Surrogate-model predictions

## sinoite (Si2N2O), complex of B occupying one Si site and a single F interstitial at nearest-neighbour separation
ML-HSE06 results
remark: shallow levels aren't counted
position of the -1/-2 level above the VBM: 2.72 eV

## zinc-blende InP, Ba on In's site next to Sn on In's site
surrogate HSE06 results
equilibrium binding energy at the valence band's top: 0.01 eV

## β-Si3N4 [P63/m], Br on N's site next to interstitial Be
surrogate HSE06 results
pair binding energy at total charge -2: 1.24 eV

## β-Ga2O3, Re substituting for Ga with the In-on-Ga substitution as its nearest neighbour
estimated HSE06 results
remark: shallow levels aren't counted
energy of the +3/+2 transition above the valence band top: 1.45 eV

## rutile SnO2 [P42/mnm], Ca_Sn-Co_i pair
ML-HSE06 results
binding energy of the pair in charge state 0: 2.38 eV

## wurtzite GaN, Sn_Ga substitution next to interstitial Mn
ML-HSE06 results
remark: shallow levels aren't counted
ε(+1/0) referenced to the valence band edge: 3.1 eV

## zinc-blende GaAs [F-43m], W on Ga's site next to interstitial Li
surrogate HSE06 results
remark: shallow levels aren't counted
(+2/+1) level measured from the valence band maximum: 0.66 eV

## wurtzite ZnO, S at a site normally held by O adjacent to a single Ti atom replacing Zn
ML-HSE06 results
remark: shallow levels aren't counted
transition level above valence band (+2/+1): 2.19 eV

## SnO [P4/nmm], diffusing Be interstitials in the +2 charge state, tetragonal
ML-estimated r2SCAN results
migration barrier: 0.73 eV

## m-ZrO2, complex of a missing O atom and a Li interstitial
surrogate HSE06 results
binding energy (positive if they attract) (Fermi level at the conduction band's bottom): 0.98 eV

## m-HfO2, Cu_Hf-Li_i pair
estimated HSE06 results
binding energy (positive if they attract) (Cu_Hf(-1) + Li_i(+1) → Cu_Hf–Li_i(0)): 1.24 eV

## wurtzite AlN, Nb on Al's site next to Ta on Al's site
ML-HSE06 results
charge-conserving binding energy for Nb_Al(+2) + Ta_Al(+2) → Nb_Al–Ta_Al(+4): -1.85 eV

## 4H-SiC, single Pt atom replacing C directly beside Cl substituting for C
surrogate HSE06 results
remark: shallow levels aren't counted
transition level above valence band (+2/+1): 1.66 eV

## zinc-blende SiGe, complex formed by a P dopant on a Ge site and a vanadium interstitial defect, an ordered alloy
surrogate HSE results
E_b (neutral defects, positive if bound): 0.54 eV

## germanium, selenium on the germanium site beside carbon in place of one germanium atom
estimated HSE06 results
binding energy (positive if they attract) (Fermi level at mid-gap): -0.18 eV

## rock-salt MgO, diffusing As interstitials with charge +5
surrogate HSE06 results
migration energy: 3.24 eV

## alpha-CaF2, S substituting for F paired with Sb on the Ca site
ML-HSE06 results
complex binding energy for total charge +4: -0.47 eV

## NiSi [Pnma], C_Si–V_Si pair, orthorhombic
ML-predicted r2SCAN results
kinetic barrier to long-range diffusion: 1.23 eV

## zinc-blende ZnSe, Y_Zn–V_Zn pair carrying total charge -1
estimated r2SCAN results
migration barrier: 1.66 eV

## quartz-type GeO2, Mg-on-Ge substitution next to W occupying one Ge site
estimated HSE06 results
remark: shallow levels aren't counted
position of the -1/-2 level above the VBM: 4.96 eV

## Al2O3 [C2/m], P migration by the vacancy mechanism, θ-phase, on O's site, paired with a vacancy of O, charge +1
ML-r2SCAN results
activation energy for migration: 2.74 eV

## cubic Sc2O3 [Ia-3], first-neighbour pair formed by an interstitial K atom and Cl at a site normally held by O
ML-predicted HSE06 results
binding energy for Cl_O(+3) + K_i(+1) → Cl_O–K_i(+4): -0.51 eV

## silicon, Cu_i defect adjacent to an extra Ni atom between lattice sites
ML-HSE06 results
binding energy with the Fermi level at mid-gap: 0.12 eV

## diamond (C), substitutional Ti on the C sublattice beside B at a C site
ML-HSE06 results
binding energy of the 0 complex: 1.68 eV

## InGaZnO4 [P2/m], Hf_Zn-S_O complex, an ordered alloy
ML-estimated HSE06 results
binding energy when E_F lies at the conduction band's bottom: -0.18 eV

## La2O3 [P-3m1], Ni_La with a neighbouring V_La in the -2 charge state, hexagonal
surrogate r2SCAN results
migration barrier: 2.1 eV

## bixbyite In2O3, nearest-neighbor pair of iron replacing an indium atom and carbon at an oxygen site
ML-predicted HSE06 results
complex binding energy, C_O(+2) + Fe_In(-1) → C_O–Fe_In(+1): 1.91 eV

## h-BN [P63/mmc], In on B's site next to P on B's site
ML-HSE06 results
binding energy associated with In_B(0) + P_B(+1) → In_B–P_B(+1): 0.55 eV

## zinc-blende ZnTe, Se_Te-V_Zn complex
estimated HSE06 results
binding energy at E_F = the valence band's top: 0.25 eV

## rutile TiO2, S incorporated on the O sublattice neighboring the vanadium interstitial
ML-HSE results
Eb for EF = Ev + Eg/2 (> 0 is attractive): 0.2 eV

## alpha-quartz SiO2, nearest-neighbor pair of a N atom occupying an O site and Ag replacing a Si atom
ML-predicted HSE06 results
pair binding energy (Ag_Si(0) + N_O(0) → Ag_Si–N_O(0)): 3.29 eV

## HfZrO4 [Pc], Ag on Zr's site next to Sc on Hf's site, an ordered alloy
ML-HSE06 results
remark: shallow levels aren't counted
thermodynamic charge transition level (-3/-4) from the valence band: 2.06 eV